Machine-learning estimates, not calculations

- TiAl3(101) [I4/mmm]/RuTe2(100) [Pa-3]: estimated r2SCAN+rVV10 (remark: this method failed a lab check: work of separation) W_sep 2.25 J/m^2
- CoB(001) [Pnma]/SrCO3(001) [Pnma]: estimated r2SCAN+rVV10 (remark: this method failed a lab check: work of separation) W_sep 1.2 J/m^2